# Properties predicted by machine learning (not simulated directly)

With an ML model of a learned potential, we obtain for non-crystalline 55SiO2–24SrO–16CaO–5MgO (mol%) a density of 3.14 g/cm³.
With an ML model of a learned potential, we obtain for amorphous Ge62Sb15Se23 a density of 5.00 g/cm³.
With an ML model of a learned potential, we obtain for non-crystalline As26Ge9S43Se22 a density of 3.24 g/cm³.
With an ML model of a learned potential, we obtain for amorphous Sb13As9Si8S55Se15 a density of 3.16 g/cm³.
Calculations on non-crystalline As43Ge9Se48 with an ML model of a learned potential yield a density of 4.24 g/cm³.
Calculations on non-crystalline Ge14Si7Se60S19 with an ML model of a learned potential yield a density of 3.38 g/cm³.
With an ML model of a learned potential, we obtain for amorphous Sb68Al21La6Sr5 oxide a density of 4.40 g/cm³.
With an ML model of a learned potential, we obtain for amorphous Ga55Sr18Mg18Y9 oxynitride with 14% N a density of 4.20 g/cm³.
With an ML model of a learned potential, we obtain for non-crystalline Sb54Se46 a density of 5.51 g/cm³.
Calculations on amorphous Si45Ga32La17Ti6 oxide with an ML model of a learned potential yield a density of 3.63 g/cm³.
Calculations on amorphous S77Ti14Mg9 oxynitride with 24% N with an ML model of a learned potential yield a density of 3.16 g/cm³.
With an ML model of a learned potential, we obtain for amorphous Cd26Ga5Si4Se65 a density of 4.52 g/cm³.
With an ML model of a learned potential, we obtain for amorphous As42Al34Sc24 oxide a density of 3.52 g/cm³.
Calculations on amorphous S18Si14Ga15Te45Se8 with an ML model of a learned potential yield a density of 4.26 g/cm³.
Calculations on non-crystalline 55Al2O3–29La2O3–16Ta2O5 (mol%) with an ML model of a learned potential yield a density of 5.15 g/cm³.
With an ML model of a learned potential, we obtain for non-crystalline 51.6SiO2–38.5TiO2–9.9Y2O3 (mol%) a density of 3.38 g/cm³.